# Predictions of a model fitted to DFT

Compound & Symmetry & System & Method & Remark & Result \\
\hline
Cmce BaB2Se6(001) on C2/m SrBi2O4(100) & - & - & ML-r2SCAN+rVV10 with HSE06 band edges & - & band offset VBM(film) − VBM(substrate) -0.19 eV \\
LaAs2 & P21/c & (10-1) surface, from the bulk band edges & ML-HSE06 & - & ionization potential (IP) 3.99 eV \\
In0.4375Ga0.5625As0.875P0.125/Zn0.625Mg0.375Se on In0.375Al0.625As(001) & - & - & ML-HSE06 + spin-orbit coupling & this method failed a lab check & band offset VBM(first layer) − VBM(second layer) 1.15 eV \\
trigonal Hg$_{3}$GeO$_{2}$F$_{6}$ & P$\bar{3}$m1 & - & ML-HSE06 & - & predicted VBM–CBM gap 3.54 eV \\
cubic TaN(100) on hexagonal GaS(0001) & - & - & ML-r2SCAN+rVV10 with HSE06 band edges & this method failed a lab check & Schottky barrier height for electrons 0.35 eV \\
orthorhombic BeZrTiO$_{6}$ & Fmm2 & - & ML-HSE06 & - & predicted VBM–CBM gap 3.73 eV \\
amorphous HfO2-CaO-B2O3 (36.5 mol% CaO and 4.2 mol% B2O3, balance HfO2) & - & - & ML-r2SCAN+rVV10 & a learned potential made the glass & dens. 6.83 g/cm3 \\
triclinic RhTe$_{7}$Se$_{32}$ & P1 & (1 $\bar{1}$ 2)-oriented surface & ML-r2SCAN+rVV10 & - & work function φ 5.11 eV \\
AlAsSb (Sb fraction 0.25)/AlGaSb (Al fraction 0.875) interface on InAs(110) & - & - & ML-HSE06 + spin-orbit coupling & this method failed a lab check & band offset CBM(second layer) − CBM(first layer) 0.42 eV \\
orthorhombic YGe(001) on cubic GaP(111)B & - & - & ML-r2SCAN+rVV10 with HSE06 band edges & this method failed a lab check & Schottky barrier height for electrons 1.39 eV \\
triclinic La$_{3}$I$_{8}$Cl$_{4}$ & P$\bar{1}$ & - & ML-r2SCAN+rVV10 & - & average electron effective mass 5.1 m_0 \\
monoclinic YSc$_{3}$SeS$_{3}$O$_{2}$ & P2$_{1}$/c & T = 300 K & ML-r2SCAN & - & monoisotopic lattice thermal conductivity 3.8 W/(m K) \\
ZrSnSi2Se6 & P312 & (0001) surface, from the bulk band edges & ML-HSE06 & - & ionization potential (IP) 5.49 eV \\
monoclinic NaCaBeF$_{5}$ & C2/c & - & ML-r2SCAN & - & valence-band hole effective mass 10.7 m_0 \\
Mg29Ge2Se12S21 & R3m & Gd on S's site, in the growth that favours it most & ML-r2SCAN with HSE06 band edges & further charges may be stable & E$_{form}$ (E$_{F}$ at midgap) 3.42 eV \\
cubic GaN(110) with a trigonal MgBr$_{2}$(0001) overlayer & - & - & ML-r2SCAN+rVV10 with HSE06 band edges & - & band offset VBM(film) − VBM(substrate) -1.61 eV \\
monoclinic Sm$_{14}$PoSe$_{7}$O$_{16}$ & P2 & - & ML-r2SCAN & - & average electron effective mass 1.33 m_0 \\
amorphous Al83Y17 oxynitride with 47% N & - & - & ML-r2SCAN with HSE06's shift & a learned potential made the glass; this method failed a lab check & predicted Tauc gap 4.21 eV \\
a-Mg$_{0.7}$Si$_{0.3}$O$_{1.3}$ & - & - & ML-r2SCAN+rVV10 & a learned potential made the glass & formation energy E$_{f}$ -2.99 eV/atom \\
Nb5P4 & I4/m & (110) surface & an ML model of the study of adsorption in HSE06 (starting from r2SCAN's structures) & - & E$_{ads}$ of CO (HSE06) -1.18 eV \\
triclinic Hf$_{15}$Ge$_{2}$Au$_{3}$C$_{10}$ & P1 & - & ML-r2SCAN & - & resistivity ρ at 300 K 66 micro-ohm cm \\
tetragonal La$_{6}$Er$_{2}$TeMo$_{3}$O$_{24}$ & I4$_{1}$/a & - & ML-r2SCAN & - & formation energy -3.10 eV/atom \\
orthorhombic NbPdTe$_{5}$ & Cmcm & (1 1 0)-oriented surface & ML-r2SCAN & - & surface energy γ 0.15 J/m2 \\
cubic ZnO & Fm$\bar{3}$m & neutral O vacancy defect (v$_\text{O}$), O-rich & ML-r2SCAN+U & - & formation energy 4.22 eV \\
orthorhombic AlWO$_{4}$ & Cmmm & (0 1 0)-oriented surface, from the bulk band edges & ML-r2SCAN+U & - & ionization potential (IP) 6.55 eV \\
monoclinic MnVO(AsO$_{4}$) & C2/c & - & ML-HSE06 & - & high-frequency dielectric constant 4.09 \\
a-Sn$_{0.47}$Ga$_{0.35}$Nb$_{0.18}$O$_{1.91}$ & - & - & ML-r2SCAN & a learned potential made the glass & static dielectric constant ε$_{0}$ 14.6 \\
triclinic C$_{12}$H$_{8}$O$_{3}$ & P$\bar{1}$ & (0 1 $\bar{1}$)-oriented surface & ML-r2SCAN & - & surface energy γ 0.08 J/m2 \\
(101)-oriented GaBe2AgSe4 surface & I-42m & - & ML-r2SCAN+rVV10 & - & surface energy γ 0.59 J/m2 \\
trigonal InIr$_{2}$Te$_{3}$ & P$\bar{3}$m1 & - & ML-r2SCAN+rVV10 & - & formation energy -0.25 eV/atom \\
a-Se$_{0.59}$Te$_{0.24}$Sb$_{0.11}$S$_{0.06}$ & - & - & ML-r2SCAN with HSE06's shift & a learned potential made the glass; this method failed a lab check & predicted Tauc gap 0.93 eV \\
hexagonal GaP & P6$_{3}$mc & P interstitial (P$_\text{i}$) & ML-HSE06 & further charges may be stable & (1+/0) thermodynamic transition level above the valence band edge 0.76 eV \\